{"compound": "P4/nmm LaOF(001) on Fm-3m BaO(100), fit 2", "method": "ML-r²SCAN+rVV10 with HSE06 band edges", "band offset VBM(film) − VBM(substrate) [eV]": -1.53}
{"compound": "Ba₂TaO₃N", "space_group": "Cmcm", "system": "(100) face", "method": "ML-DFT (r2SCAN)", "specific surface energy [J m⁻²]": 0.49}
{"compound": "W(100) [Pm3̄n]/BP(110) [F4̄3m] junction", "method": "ML-r²SCAN+rVV10", "remark": "this method failed a lab check", "interfacial work of separation [J m⁻²]": 3.99}
{"compound": "Sb₂Te(0001) [P3̄m1] deposited on AlSb(111)A [F4̄3m], fit 2", "method": "ML-r²SCAN+rVV10 with HSE06 band edges", "remark": "this method failed a lab check", "n-type Schottky barrier height [eV]": 1.10}
{"compound": "AlAs₀.₈₇₅P₀.₁₂₅/Al₀.₂₅Ga₀.₇₅As heterojunction on a (001) Si₀.₉₃₇₅Sn₀.₀₆₂₅ substrate", "method": "ML-HSE06 + spin-orbit coupling", "remark": "this method failed a lab check", "band offset CBM(second layer) − CBM(first layer) [eV]": 0.24}
{"compound": "CrPd₁₄Au", "space_group": "P4/mmm", "system": "(001) face", "method": "ML-DFT (r2SCAN)", "specific surface energy [J m⁻²]": 1.63}
{"compound": "LiSc7S6", "space_group": "R-3", "system": "(01-12) surface", "method": "ML-DFT (r2SCAN)", "r²SCAN adsorption energy of H [eV]": -0.94}
{"compound": "amorphous La57Al37Si6 oxide", "method": "ML-r²SCAN+rVV10", "remark": "a learned potential made the glass", "ρ [g cm⁻³]": 5.14}
{"compound": "a-Ge–Te–Se (11 at.% Ge, 6 at.% Te and 83 at.% Se)", "method": "ML-r²SCAN+rVV10", "remark": "a learned potential made the glass", "ρ [g cm⁻³]": 4.31}
{"compound": "amorphous As38Te38Se24", "method": "ML-r²SCAN+rVV10", "remark": "a learned potential made the glass", "energy of formation ΔEf [eV atom⁻¹]": 0.06}
{"compound": "SrPd₃O₄", "space_group": "Cmmm", "method": "ML-r²SCAN+U", "modulus of elasticity in shear [GPa]": 42.7}
{"compound": "Cmce BaSiN2(010) on P21/m V2O5(001)", "method": "ML-r²SCAN+rVV10 with HSE06 band edges", "band offset VBM(film) − VBM(substrate) [eV]": 1.95}